{"formula": "AsGaMnO (11-20) surface", "sg": "R3m, No. 160", "xc": "ML-DFT-r2SCAN", "ionization potential [eV]": 4.74}